Estimates for ideal, clean interfaces

F-43m LiAlSi(100) on Pnnm RuAs2(101) was studied in ML-estimated r²SCAN+rVV10, where its separation work equals 2.36 J m-2.
a NaNO<sub>3</sub>(10-11) (R-3c)/AlN(11-20) (P6<sub>3</sub>mc) junction was studied in ML-estimated r²SCAN+rVV10, where its separation work equals 0.75 J m-2.
an YPt<sub>3</sub>(100) (Pm-3m)/ZrSi(010) (Cmcm) junction was studied in ML-estimated r²SCAN+rVV10, where its separation work equals 4.67 J m-2.
an AgGaS<sub>2</sub>(101) (I-42d)/ThO<sub>2</sub>(110) (Fm-3m) junction was studied in ML-estimated r²SCAN+rVV10, where its separation work equals 0.88 J m-2.
an AgLaOS(102) (P4/nmm)/KMgF<sub>3</sub>(100) (Pm-3m) junction was studied in ML-estimated r²SCAN+rVV10, where its separation work equals 0.95 J m-2.
Within ML-estimated r²SCAN+rVV10, an YH<sub>2</sub>(111) (Fm-3m)/Pd<sub>3</sub>S(111) (Cmcm) junction is found to have a separation work of 2.59 J m-2.
a FeNi<sub>3</sub>(111) (Pm-3m)/Er<sub>2</sub>O<sub>2</sub>Se(0001) (P-3m1) junction was studied in ML-estimated r²SCAN+rVV10 (remark: this method failed a lab check: work of separation), where its separation work equals 1.63 J m-2.
a CuSe<sub>2</sub>(010) (Pnnm)/YSe(100) (Fm-3m) junction was studied in ML-estimated r²SCAN+rVV10, where its separation work equals 1.83 J m-2.
Pt3Sn(111) on BaSO4(100) (baryte structure) was studied in ML-estimated r²SCAN+rVV10 (remark: this method failed a lab check: a work of adhesion's change between two substrates), where its ideal work of separation (W<sub>sep</sub>) equals 0.49 J m-2.
Within ML-estimated r²SCAN+rVV10, an Ir<sub>2</sub>Si(001) (Pnma)/RbYS<sub>2</sub>(0001) (R-3m) junction (remark: this method failed a lab check: work of separation) is found to have a separation work of 0.4 J m-2.
a CuS<sub>2</sub>(110) (Pa-3)/BaMgF<sub>4</sub>(010) (Cmc2<sub>1</sub>) junction was studied in ML-estimated r²SCAN+rVV10 (remark: this method failed a lab check: work of separation), where its separation work equals 0.32 J m-2.
a RbAgO(110) (I4/mmm)/GaP(110) (F-43m) junction was studied in ML-estimated r²SCAN+rVV10, where its separation work equals 0.44 J m-2.
P63/mmc ScTe(10-10) on Pnma ZrPtGe(001) was studied in ML-estimated r²SCAN+rVV10, where its separation work equals 1.56 J m-2.
I4/mmm ZrH2(112) on F-43m AlAs(110) was studied in ML-estimated r²SCAN+rVV10 (remark: this method failed a lab check: work of separation), where its separation work equals 1.36 J m-2.
Within ML-estimated r²SCAN+rVV10, an Al(100) (Fm-3m)/MgCl<sub>2</sub>(0001) (P-3m1) junction (remark: this method failed a lab check: work of separation) is found to have a separation work of 0.2 J m-2.
a Pt(111) (Fm-3m)/As<sub>2</sub>S<sub>3</sub>(010) (P2<sub>1</sub>/c) junction was studied in ML-estimated r²SCAN+rVV10 (remark: this method failed a lab check: work of separation), where its separation work equals 1.26 J m-2.
Within ML-estimated r²SCAN+rVV10, a FePd(001) (P4/mmm)/ZrSe<sub>2</sub>(0001) (P-3m1) junction (remark: this method failed a lab check: work of separation) is found to have a separation work of 1.69 J m-2.
a ZrSi(010) (Cmcm)/ZnTe(110) (F-43m) junction was studied in ML-estimated r²SCAN+rVV10 (remark: this method failed a lab check: work of separation), where its separation work equals 0.68 J m-2.
Within ML-estimated r²SCAN+rVV10, Hf(0001) on TiAl-ended Ti3AlN(111) (antiperovskite structure) (remark: this method has passed no lab check, and failed one on pairs that react) is found to have an ideal work of separation (W<sub>sep</sub>) of 3.95 J m-2.
Within ML-estimated r²SCAN+rVV10, a ZrGe(010) (Pnma)/Ni<sub>2</sub>Si(100) (Pnma) junction is found to have a separation work of 3.65 J m-2.
a LaPb<sub>3</sub>(111) (Pm-3m)/Li<sub>2</sub>Te(111) (Fm-3m) junction was studied in ML-estimated r²SCAN+rVV10 (remark: this method failed a lab check: work of separation), where its separation work equals 0.44 J m-2.
Within ML-estimated r²SCAN+rVV10, a Cu<sub>3</sub>Al(100) (Pmmn)/CoGa(111) (Pm-3m) junction is found to have a separation work of 3.41 J m-2.
Within ML-estimated r²SCAN+rVV10, a TaSb<sub>2</sub>(10-1) (C2/m)/Ta<sub>2</sub>N(11-2-1) (P-31m) junction is found to have a separation work of 2.17 J m-2.
a GdVO<sub>4</sub>(110) (I4<sub>1</sub>/amd)/CsHgF<sub>3</sub>(100) (Pm-3m) junction was studied in ML-estimated r²SCAN+rVV10, where its separation work equals 1 J m-2.